Machine-learning estimates, not calculations

formula & symmetry & system & method & remark & (5+/6+) level relative to the valence band maximum [eV] \\
\hline
HfO$_{2}$ & Pca2$_{1}$, #29 & Cr–N complex (Cr$_{i}$–N$_{O}$) & ML-estimated HSE06 & shallow levels aren't counted & 0.89 \\